| compound | theory | remark | φ_Bn [eV] |
|---|---|---|---|
| 1T-TaSe₂/ML GeS | ML-r2SCAN+rVV10 with HSE06 band edges | this method failed a lab check | 1.81 |
| RuAl(110)/ML BiOI | ML-r2SCAN+rVV10 with HSE06 band edges | this method failed a lab check | -0.47 |
| Ru(11-20)/ML PtSe₂ | ML-r2SCAN+rVV10 with HSE06 band edges | this method failed a lab check | 1.53 |
| VS₂/ML GaS | ML-r2SCAN+rVV10 with HSE06 band edges | this method failed a lab check | 1.96 |
| PtTe₂/ML BiOBr | ML-r2SCAN+rVV10 with HSE06 band edges | this method failed a lab check | -0.28 |
| monolayer SnS2 on CoSi2(110) | ML-r2SCAN+rVV10 with HSE06 band edges | this method failed a lab check | 0.58 |
| Ir(110)/ML HfS₂ | ML-r2SCAN+rVV10 with HSE06 band edges | this method failed a lab check | 0.60 |
| monolayer ZrNCl on IrTe2 | ML-r2SCAN+rVV10 with HSE06 band edges | this method failed a lab check | 0.45 |